Machine-learning estimates, not calculations

With estimated r2SCAN+rVV10, we obtain for ZnCN₂(110) (I4̄2d) with a MgTa₂O₆(101) (P4₂/mnm) overlayer a work of separation of 0.6 J m-2.
Calculations on Ta₃N₅(001) (Cmcm) with a Ba₂TiO₄(101̄) (P2₁/c) overlayer with estimated r2SCAN+rVV10 yield a work of separation of 1.68 J m-2.
Calculations on Sr₃Ti₂O₇(001) (I4/mmm) with a LaOF(100) (P4/nmm) overlayer with estimated r2SCAN+rVV10 yield a work of separation of 1.33 J m-2.
Calculations on Fm-3m Co2FeSi(111) on P-3m1 Sm2O2S(0001) with estimated r2SCAN+rVV10 (remark: this method failed a lab check: work of separation) yield a work of separation of 2.62 J m-2.
With estimated r2SCAN+rVV10, we obtain for Ca₃WO₆(001) (P2₁/c) with a ZrSiS(001) (P4/nmm) overlayer (remark: this method failed a lab check: work of separation) a work of separation of 0.83 J m-2.
Calculations on Cmcm Pd3S(111) on I4/mmm WSi2(101) with estimated r2SCAN+rVV10 yield a work of separation of 3.66 J m-2.
Calculations on I4/mcm V5Si3(110) on P6/mmm CoSn(0001) with estimated r2SCAN+rVV10 yield a work of separation of 4.72 J m-2.
Calculations on Ag₂BaSnS₄(001) (I222) with a BeS(100) (F4̄3m) overlayer with estimated r2SCAN+rVV10 yield a work of separation of 1.13 J m-2.
Calculations on LaAsTe(001) (Pnma) with a Cu(110) (Fm3̄m) overlayer with estimated r2SCAN+rVV10 (remark: this method failed a lab check: work of separation) yield a work of separation of 1.71 J m-2.
Calculations on Ca(001) on an OsB₂(210) substrate with estimated r2SCAN+rVV10 (remark: this method has passed no lab check, and failed one on pairs that react) yield a work of separation of 2.44 J m-2.
Calculations on P4/mbm Hf3Ge2(110) on Ama2 Sr2SnS4(010) with estimated r2SCAN+rVV10 (remark: this method failed a lab check: work of separation) yield a work of separation of 2.14 J m-2.
With estimated r2SCAN+rVV10, we obtain for K(110) on LiYF4(101) (scheelite structure) (remark: this method failed a lab check: a work of adhesion's change between two substrates) a work of separation of 0.42 J m-2.